Approximate values from a learned model for possibly hypothetical materials (not calculations):

[ML-r2SCAN+rVV10] Bi in R-3m, dilute Ti solute: solution energy relative to the elemental solute = 1.36 eV